# Learned estimates of DFT results (not simulated directly)

Nb5Pa2Br8 (C2/m)
functional: ML-r²SCAN+D4
estimated band gap: 0.0 eV

SrCa3Te4O16 (R-3m)
functional: ML-DFT (r2SCAN)
estimated band gap: 2.8 eV

CaInBi2 (P4/mmm)
functional: ML-r²SCAN+rVV10
estimated band gap: 0.0 eV

TiTa2Nb2B6 (Cmmm)
functional: ML-DFT (r2SCAN)
estimated band gap: 0.0 eV

Y8CsLu2GaO12 (P2)
functional: ML-DFT (r2SCAN)
estimated band gap: 0.0 eV

NaSnSe (P21/c)
functional: ML-DFT (r2SCAN)
estimated band gap: 0.2 eV

Mg4Al6NiS14 (P-1)
functional: ML-r²SCAN+U+rVV10
estimated band gap: 1.7 eV

SrLa3Al8 (P3m1)
functional: ML-DFT (r2SCAN)
estimated band gap: 0.0 eV

ordered Ta0.5Nb0.5Ir (P4/mmm)
functional: ML-DFT (r2SCAN)
estimated band gap: 0.0 eV

NbW4Si9P (Im-3m)
functional: ML-DFT (r2SCAN)
estimated band gap: 0.0 eV

Cs2NaVCl6 (Fm-3m)
functional: ML-r²SCAN+U+rVV10
estimated band gap: 1.5 eV

Y3WAl2 (Cmmm)
functional: ML-DFT (r2SCAN)
estimated band gap: 0.0 eV